Output of a DFT surrogate for known or invented materials (not first-principles results)

ML-r²SCAN+rVV10 run on RbLaO2(10-14)/ZnSnF6(01-12) finished: minimum atom–atom distance between film and substrate = 2.2 Å
ML-r²SCAN+rVV10 run on Ti5Si3(10-10)/YNiSb(110) finished: minimum atom–atom distance between film and substrate = 2.3 Å
ML-r²SCAN+rVV10 run on Ir4Si5(100)/AlInN2(010) [wurtzite (10-10)] finished: minimum atom–atom distance between film and substrate = 1.7 Å
ML-r²SCAN+rVV10 run on KNdTe2(0001)/hexagonal BN(0001) finished: minimum atom–atom distance between film and substrate = 3.2 Å
ML-r²SCAN+rVV10 run on Nb3B4(001)/AlInAs2(100) [zincblende (110)] finished: minimum atom–atom distance between film and substrate = 2.5 Å
ML-r²SCAN+rVV10 run on P63/mmc Co(0001) on R-3m RbTbSe2(0001) finished: minimum atom–atom distance between film and substrate = 3.4 Å
ML-r²SCAN+rVV10 run on I41/amd WB(001) on P4/mmm ZrAl(001) finished: minimum atom–atom distance between film and substrate = 2.3 Å
ML-r²SCAN+rVV10 run on MoSe2(0001)/HgI2(001) finished: minimum atom–atom distance between film and substrate = 3.7 Å
ML-r²SCAN+rVV10 run on Zr5Ge3(10-10)/BaZnF4(010) finished: minimum atom–atom distance between film and substrate = 2.2 Å
ML-r²SCAN+rVV10 run on Ca2V2O7(100)/hexagonal MoTe2(0001) finished: minimum atom–atom distance between film and substrate = 3.1 Å
ML-r²SCAN+rVV10 run on Ar(100)/ScAlN2(010) [wurtzite (10-10)] finished: minimum atom–atom distance between film and substrate = 3.1 Å
ML-r²SCAN+rVV10 run on P63/mmc Dy(10-10) on R-3 Ba2BiSbO6(10-11) finished: minimum atom–atom distance between film and substrate = 2.1 Å